Calculated results with some random noise added

Compound  Space group  Case  Functional  Remark  Result
ordered Hf0.5Zr0.5O2  Pc  aluminum–lanthanum complex (Al(Zr)–La(Hf)), chemically ordered alloy  approximate HSE  the host may rearrange around Al_Zr–La_Hf(+1); the host may rearrange around Al_Zr–La_Hf(0)  transition level ε(+1/0) measured from the VBM 1.49 eV
m-ZrO2  -  fluorine–nitrogen complex (F(O)–N(O))  approximate HSE  -  pair binding energy (positive means attraction) for neutral pair from neutral constituents 3.5 eV
cuprite Cu2O  Pn-3m  interstitial molybdenum (Mo(i)) diffusion, +2 charge state  approximate HSE  The search reached its limit of time before it had tried every likely hop, so a lower path is likelier than usual  3D migration energy barrier Em 0.83 eV
cubic BAs  -  arsenic–hydrogen complex (As(B)–H(i))  approximate HSE  -  pair binding energy (positive means attraction) for neutral pair from neutral constituents 1.38 eV
beta-Si3N4  P63/m  P on Si's site next to P on Si's site  approximate HSE  -  pair binding energy (positive means attraction) for (P(Si)–P(Si))′′ from P(Si)′ + P(Si)′ 0.47 eV
Si2N2O  Cmc21  Al on Si's site next to B on Si's site  approximate HSE  -  pair binding energy (positive means attraction) for (Al(Si)–B(Si))^{×} from Al(Si)^{×} + B(Si)^{×} 0.73 eV
m-HfO2  -  titanium–yttrium complex (Ti(Hf)–Y(Hf))  approximate HSE  -  transition level ε(0/-1) measured from the VBM 0.6 eV
alpha-quartz GeO2  P3121  aluminum–silicon complex (Al(Ge)–Si(Ge))  approximate HSE  -  pair binding energy (positive means attraction) for EF = Ev + Eg/2 0.74 eV
GaSb  -  vacancy-assisted diffusion of substitutional boron on gallium sites, -3 charge state  approximate r²SCAN  -  3D migration energy barrier Em 2.55 eV
tetragonal rutile SnO2  -  aluminum–nitrogen complex (Al(Sn)–N(O))  approximate HSE  Al_Sn–N_O(+3) has rearranged away from the named sites  transition level ε(+4/+3) measured from the VBM 1.48 eV
A-La2O3  -  fluorine–vacancy complex (F(O)–V(La))  approximate HSE  F_O–v_La can rearrange into a lower defect  pair binding energy (positive means attraction) for (F(O)–V(La))′′ from F(O)^{•} + V(La)′′′ 0.6 eV
α-Al2O3  -  carbon–germanium complex (C(O)–Ge(Al))  approximate HSE  C_O–Ge_Al(-3) has rearranged away from the named sites; some electrons of Ge_Al(-3) may be the host's own  pair binding energy (positive means attraction) for n-type limit, EF = Ec -0.17 eV
4H-SiC  -  scandium–oxygen complex (Sc(Si)–O(i))  approximate HSE  -  pair binding energy (positive means attraction) for (Sc(Si)–O(i))′′′ from Sc(Si)′ + O(i)′′ 0.39 eV
BN  F-43m  Ag migration by the interstitial mechanism, zinc-blende, charge +1  approximate r²SCAN  -  3D migration energy barrier Em 1.52 eV
β-Ga2O3  C2/m  lithium–sulfur complex (Li(Ga)–S(O))  approximate HSE  -  transition level ε(+2/0) measured from the VBM 2.38 eV
Cu  -  interstitial oxygen (O(i)) diffusion  approximate r²SCAN  -  3D migration energy barrier Em 0.4 eV
rhombohedral LaAlO3  R-3c  F on O's site next to Mg on Al's site  approximate HSE  -  pair binding energy (positive means attraction) for neutral pair from neutral constituents 5.41 eV
ZnO  -  silver–magnesium complex (Ag(Zn)–Mg(Zn))  approximate HSE  -  transition level ε(+1/0) measured from the VBM -0.37 eV
MoS2  P63/mmc  Ge migration by the interstitial mechanism, bulk 2H, charge +2  approximate HSE  r2SCAN's barrier changed by -0.16 eV from the smaller supercell to the larger, so it may not be converged in the cell's size  migration energy barrier Em parallel to the (0 0 1) plane 1.23 eV
InP  -  oxygen–vacancy complex (O(P)–V(In))  approximate HSE  O_P–v_In can rearrange into a lower defect; v_In can rearrange into a lower defect  pair binding energy (positive means attraction) for (O(P)–V(In))^{×} from O(P)^{•} + V(In)′ 1.46 eV
Mo  -  interstitial boron (B(i)) diffusion  approximate r²SCAN  -  3D migration energy barrier Em 1.02 eV
C  Fd-3m  vacancy of C next to a vacancy of C  approximate HSE  -  pair binding energy (positive means attraction) for neutral pair from neutral constituents 3.65 eV
GaAs  -  beryllium–copper complex (Be(Ga)–Cu(Ga))  approximate HSE  -  transition level ε(0/-1) measured from the VBM -0.15 eV
Si  -  germanium–chlorine complex (Ge(Si)–Cl(i))  approximate HSE  -  pair binding energy (positive means attraction) for (Ge(Si)–Cl(i))^{×} from Ge(Si)^{×} + Cl(i)^{×} -0.07 eV
AlN  -  oxygen–nitrogen complex (O(N)–N(i))  approximate HSE  O_N–N_i(-2) has rearranged away from the named sites  transition level ε(0/-2) measured from the VBM 3.33 eV
AlAs  -  interstitial vanadium diffusion, +2 charge state, unpaired electrons: 3  approximate r²SCAN  -  3D migration energy barrier Em 2.17 eV
hafnon (HfSiO4)  -  boron–hydrogen complex (B(Si)–H(i))  approximate HSE  -  transition level ε(0/-2) measured from the VBM 5.74 eV
bixbyite In2O3  Ia-3  gallium–zirconium complex (Ga(In)–Zr(In))  approximate HSE  -  pair binding energy (positive means attraction) for neutral pair from neutral constituents 0.18 eV
wurtzite GaN  P63mc  C on Ga's site next to Sn on Ga's site  approximate HSE  -  pair binding energy (positive means attraction) for neutral pair from neutral constituents 1.36 eV
CdTe  -  phosphorus–phosphorus complex (P(Te)–P(Te))  approximate HSE  a lower state of P_Te–P_Te(+1) may be missing  transition level ε(+1/-2) measured from the VBM 0.93 eV
alpha-quartz SiO2  -  phosphorus–hydrogen complex (P(Si)–H(i))  approximate HSE  the host may rearrange around P_Si–H_i(-2)  pair binding energy (positive means attraction) for n-type limit, EF = Ec 0.08 eV
anatase (TiO2)  -  substitutional magnesium impurity at the titanium site (Mg(Ti))  approximate HSE  the host may rearrange around Mg_Ti(+1)  transition level ε(+1/0) measured from the VBM 1.37 eV